{"compound": "YLa5Ge4(131) slab", "space_group": "C2/m, No. 12", "method": "ML-DFT (r2SCAN)", "workfunction [eV]": 3.08}
{"compound": "Ra3Ce2O7", "space_group": "I4/mmm", "method": "ML-DFT (r2SCAN)", "formation energy [eV/atom]": -3.26}
{"compound": "junction between β-Al0.25In0.25Ga1.5O3 and β-Al0.75In0.5Ga0.75O3, strained to β-Al0.5Ga1.5O3 (−201)", "method": "an ML model of a dielectric-dependent hybrid + spin-orbit coupling", "remark": "this method failed a lab check", "E_v(β-Al0.25In0.25Ga1.5O3) - E_v(β-Al0.75In0.5Ga0.75O3) [eV]": -0.18}
{"compound": "NbGaSbO5(100) slab", "space_group": "C2, No. 5", "method": "ML-DFT (r2SCAN)", "E_surf [J m-2]": 0.40}
{"compound": "Immm RbO(011) on Fd-3m Si(110), fit 3", "method": "ML-r2SCAN+rVV10 with HSE06 band edges", "E_v(RbO) - E_v(Si) [eV]": -0.38}
{"compound": "Rh2Ir5Sn4FeCa2", "space_group": "P2/m, No. 10", "method": "ML-DFT (r2SCAN)", "predicted electronic band gap [eV]": 0.00}
{"compound": "I41md NbAs(001) on C2/m Ga2O3(100)", "method": "ML-r2SCAN+rVV10 with HSE06 band edges", "remark": "this method failed a lab check", "φ_Bn [eV]": 0.05}
{"compound": "non-crystalline Mg-O-N (N/(N+O) = 0.29)", "method": "ML-DFT (r2SCAN)", "remark": "a learned potential made the glass", "formation energy per atom [eV/atom]": -2.00}
{"compound": "monolayer α-In2Se3 (tetrahedral In down) on Ti(10-11)", "method": "ML-r2SCAN+rVV10", "energy per unit area to separate the interface into unrelaxed slabs [J m-2]": 6.28}
{"compound": "monolayer phosphorene on Zn(10-10)", "method": "ML-r2SCAN+rVV10 with HSE06 band edges", "remark": "this method failed a lab check", "φ_Bn [eV]": 0.39}
{"compound": "junction between InAlSb (In fraction 0.1875) and Al0.5Ga0.5As0.5Sb0.5, strained to GaSb (001)", "method": "ML-HSE06 + spin-orbit coupling", "remark": "this method failed a lab check", "E_v(In0.1875Al0.8125Sb) - E_v(Al0.5Ga0.5As0.5Sb0.5) [eV]": 0.08}
{"compound": "InP0.6875Sb0.3125/AlAs on GaSb(001)", "method": "ML-HSE06 + spin-orbit coupling", "remark": "this method failed a lab check", "E_c(AlAs) - E_c(InP0.6875Sb0.3125) [eV]": 0.40}
{"compound": "UFeBa3S6", "space_group": "R-3c, No. 167", "method": "ML-r2SCAN and r2SCAN+rVV10", "ε(0)": 16.0}
{"compound": "Cu2B2SeS3", "space_group": "C2", "system": "Mn on Cu's site, in the growth that favours it most", "method": "ML-r2SCAN with HSE06 band edges", "remark": "further charges may be stable", "defect formation enthalpy with the Fermi energy at midgap [eV]": 1.35}
{"compound": "MnC8O4F4·4H2O", "space_group": "P-1, No. 2", "method": "ML-r2SCAN+U+rVV10", "shear modulus [GPa]": 10.3}
{"compound": "SnMgAg2S4", "space_group": "I-42m, No. 121", "method": "ML-r2SCAN+rVV10", "hole effective mass [m0]": 1.10}